A machine-learned model estimated all of the following values to approximate the stated functional; they are not calculations or measurements. Some random noise has been added.

According to ML-estimated r2SCAN, the segregation energy (best interface site versus semiconductor bulk, negative values favour pile-up) for Be on the Si sublattice where amorphous AlO1.29N0.14 meets Si(001) (remark: an idealized interface; a learned potential made the glass) equals -0.7 eV.
Within ML-estimated r2SCAN, the segregation energy (negative when the best interface site is more stable than a site inside the semiconductor) for interstitial W at the Au (fcc)/Si(110) interface (remark: an idealized interface) comes to about -1.3 eV.
Result for a pair of adjacent defects in SiC (P63mc) comprising Sc at an interstitial site and a vacant C site (remark: all defects neutral), ML-estimated HSE06 level, defect-pair binding energy: about 3.17 eV.
The short answer is that the ML-estimated r2SCAN+rVV10 relaxed work of separation for Mg(0001) on fluorite-type CaF2(111) with S at a coverage of 3/4 ML trapped beneath the film (remark: this method failed a lab check: a work of adhesion's change between two substrates) is 0.43 J/m2.
For a system consisting of Al(111)/MoSi2(001) (molybdenum disilicide structure) with 7.3 atoms of N per square nanometre between film and substrate (remark: not checked against measurements), the ML-estimated r2SCAN film-substrate work of separation (including relaxation, with the impurity remaining on the surface where it is more stable) is 1.28 J/m2.
The ML-estimated HSE06 association energy (energy released on pairing, with all species neutral) for Bi substituting for O and the Cd-on-Sn substitution side by side in SnO is 0.6 eV.
In this work, the solute segregation energy (energy with the dopant at its preferred interface site less that with it in the semiconductor) for an interstitial Ti atom sitting between the PdGe (MnP type) film and the Si(001) surface (remark: an idealized interface) at the ML-estimated r2SCAN level is -1.84 eV.
Applied to a pair of adjacent defects in Si comprising an interstitial Li atom and Ba occupying one Si site (remark: all defects neutral), ML-estimated HSE06 gives the pairwise binding energy as 1.92 eV.
For SiGe, ordered as zinc blende (the real alloy is random) with substitutional Y on the Si site sitting right next to Mn at a site normally held by Ge, we find the ML-estimated HSE06 pair binding energy (energy of the isolated neutral defects minus that of the neutral pair) to be 2.27 eV.
We report the ML-estimated HSE06 defect-pair binding energy for the first-neighbour pair formed by the In-on-Si substitution and an extra Sc atom between lattice sites in SiGe (remark: all defects neutral) as 1.74 eV.
ML-estimated r2SCAN relaxed work of adhesion for Pb(111) deposited over an amount of Si equivalent to 1.08 ML on Ti-ended Ti5Si3(10-11) (Mn5Si3 structure) (remark: not checked against measurements): 0.8 J/m2.
Estimated binding energy of the added interstitial for a vacancy decorated with two Sn on adjacent substitutional sites in germanium with the B_i defect attached (remark: all defects neutral) (ML-estimated HSE06): about 5.3 eV.
ML-estimated HSE06 puts the pairwise binding energy for diamond with a substitutional O atom sitting right next to Cl substituting for C (remark: all defects neutral) at 6.6 eV.
Note on an interstitial N atom at the boundary between Ge(110) and a film of NbGe2 (remark: an idealized interface): segregation energy (dopant energy at the best interface site minus that inside the semiconductor) with ML-estimated r2SCAN is about -1.7 eV.
The ML-estimated r2SCAN result for the dopant segregation energy of Mo3Ge on Ge(001) with N on a host lattice site at the interface (remark: an idealized interface) is about -2.4 eV.
Within ML-estimated r2SCAN, the interfacial segregation energy (energy at the preferred interface site, taking the semiconductor interior as zero) for a single Mg atom replacing Si where NbRh3 meets Si(001) (remark: an idealized interface) comes to -3.2 eV.
